Surrogate-model predictions

surrogate DFT-HSE06 run on monoclinic hafnium(IV) oxide, phosphorus–nitrogen complex (P_O–N_O) finished: E_bind (positive = bound) for neutral defects = 2.38 eV
ML-predicted DFT-HSE06 run on 4H-SiC (space group P63mc), B on C's site next to N on Si's site finished: E_bind (positive = bound) for (B_C–N_Si)′ formed from B_C′ + N_Si^× = 1.31 eV
ML-estimated DFT-HSE06 run on monoclinic gallium sesquioxide, gallium–copper complex (Ga_i–Cu_i) finished: E_bind (positive = bound) for E_F at midgap = -0.7 eV
ML-DFT-HSE06 run on alpha-aluminum(III) oxide (space group R-3c), yttrium–phosphorus complex (Y_Al–P_Al) finished: E_bind (positive = bound) for (P_Al–Y_Al)^× formed from P_Al^× + Y_Al^× = 0.47 eV
ML-DFT-HSE06 run on 2H-MoS2 (space group P63/mmc), I on S's site next to a vacancy of Mo finished: E_bind (positive = bound) for (I_S–v_Mo)′′ formed from I_S^• + v_Mo′′′ = 2.2 eV
estimated DFT-HSE06 run on HfZrO4 (space group Pc), P on Hf's site next to Ti on Hf's site, an ordered alloy finished: E_bind (positive = bound) for E_F at the CBM = -0.37 eV